Output of a DFT surrogate for real and hypothetical materials:

Formula  Space group  System  Functional  Remark  Result
InAs–Al₀.₁₂₅In₀.₈₇₅P heterointerface, strained to InP (001)  -  -  ML-HSE06+SOC  this method failed a lab check  VBO (InAs relative to In₀.₈₇₅Al₀.₁₂₅P) 0.62 eV
Ca1 O3 Zr1  Pnma  V_Ca migration, ion charge: 2, path: the easiest  ML-r2SCAN on a learned potential's paths  -  E_m 2.88 eV
crystalline W₃TiC₄/a-ZrO₂  -  -  ML-DFT-r2SCAN  a learned potential made the glass; this method failed a lab check  eWF 4.17 eV
amorphous Zr49Bi39Pb12 oxide  -  -  ML-r2SCAN with HSE06's shift  a learned potential made the glass; this method failed a lab check  predicted Tauc gap 3.47 eV